Machine-learning estimates, not calculations

alpha-quartz GeO2 [P3121], Al on Ge's site next to Te on O's site | ML-DFT-HSE06 (remark: shallow levels aren't counted) | (+4/+3) CTL above the VBM: 0.55 eV
zinc-blende BN, Fe_B-P_N | ML-estimated DFT-HSE06 (remark: shallow levels aren't counted) | (+3/+2) CTL above the VBM: 0.13 eV